# Learned estimates of DFT results for materials that may not exist (not first-principles results)

According to ML-r2SCAN, LiNdO2 (lithium neodymium oxide) in No. 14 (remark: without LO-TO splitting) has a highest phonon wavenumber at q = 0 (without LO–TO splitting) of 609 cm-1. According to ML-PBEsol+U, Ca2CuO3 (dicalcium cuprate) in No. 71 (remark: without LO-TO splitting) has a highest phonon wavenumber at q = 0 (without LO–TO splitting) of 576 cm-1. At the ML-r2SCAN+rVV10 level, CrSb2S6 in No. 12 (remark: without LO-TO splitting) shows a highest phonon wavenumber at q = 0 (without LO–TO splitting) of 351 cm-1. At the ML-r2SCAN level, NdAlO3 in I4/mcm (remark: without LO-TO splitting) shows a highest phonon wavenumber at q = 0 (without LO–TO splitting) of 778 cm-1.